Estimates for ideal, clean interfaces

Cd(0001) on HfGeO4(001) (scheelite structure) / ML-r²SCAN+rVV10 (remark: this method failed a lab check: a work of adhesion's change between two substrates) / work of separation 0.5 J m⁻²
Pm-3m MgPd(110) on I-42m Zr3GeO8(101) / ML-r²SCAN+rVV10 (remark: this method failed a lab check: work of separation) / work of separation 2.1 J m⁻²